Approximate values from a learned model (not simulated directly):

Crystal  Symmetry  Method  Index of refraction (n)
Gd4Al2O9  P-1  ML-HSE  1.86